Learned estimates of DFT results for possibly hypothetical materials (not first-principles results)

Calculations on TiHf$_2$VN$_4$ in #10 with ML-DFT-r2SCAN yield a plasma energy ħω_p of 3.96 eV.
With ML-DFT-r2SCAN, we obtain for Ni$_4$AlSi in #12 a plasma energy ħω_p of 5.40 eV.
With ML-DFT-r2SCAN, we obtain for Hf$_8$GaSn$_3$P$_4$ in #160 a plasma energy ħω_p of 3.23 eV.
With ML-DFT-r2SCAN, we obtain for ZnAg$_3$PtAu$_7$ in #107 a plasma energy ħω_p of 6.75 eV.
Calculations on Ir$_2$Au$_3$ in #129 with ML-DFT-r2SCAN yield a plasma energy ħω_p of 5.36 eV.
Calculations on S$_4$PbAsTe$_2$ in #10 with ML-r2SCAN+rVV10 yield a plasma energy ħω_p of 3.44 eV.
Calculations on Y$_4$Si$_3$Sn$_2$BRu$_{10}$ in #156 with ML-DFT-r2SCAN yield a plasma energy ħω_p of 2.74 eV.
With ML-DFT-r2SCAN, we obtain for Pd$_3$PtIn in #2 a plasma energy ħω_p of 4.32 eV.
Calculations on BaNiCu$_{11}$ in #217 with ML-DFT-r2SCAN yield a plasma energy ħω_p of 3.91 eV.
With ML-DFT-r2SCAN, we obtain for BaCaW$_4$ in #58 a plasma energy ħω_p of 3.27 eV.
With ML-DFT-r2SCAN, we obtain for Sb$_3$ZnGa$_{12}$ in #123 a plasma energy ħω_p of 8.39 eV.
Calculations on Ra4RuPd2 in I4/mmm with ML-DFT-r2SCAN yield a plasma energy ħω_p of 2.20 eV.